Surrogate-model predictions for real and hypothetical materials (not first-principles results).

When a neutral Sn vacancy in TmFe6Sn6 (space group P6/mmm) (Sn-rich) is calculated with ML-r2SCAN, the formation energy is 1.19 eV. We ran ML-HSE06 on tetragonal La3Zr2Ge4N11 (space group P4bm, No. 100) and found that its predicted electronic band gap is 3.60 eV. We ran ML-HSE06 on monoclinic Cs3NaV2O7 (space group C2/m, No. 12) and found that its predicted electronic band gap is 5.18 eV. We ran ML-r2SCAN on the rhombohedral PbMo6S6Cl2(11-20) surface (space group R-3, No. 148) and found that its surface energy is 0.47 J m⁻².